Surrogate-model predictions

Compound  System  Method  Remark  Result
zinc-blende GaP  vacancy–Be defect pair (V_P–Be_Ga)  ML-HSE06  shallow levels aren't counted  double acceptor level (-1/-2) above Ev 1.73 eV
monoclinic HfO2  Mo–In defect pair (Mo_Hf–In_Hf)  ML-estimated HSE06  -  binding energy for neutral pair from neutral constituents (energy released on pairing) 2.98 eV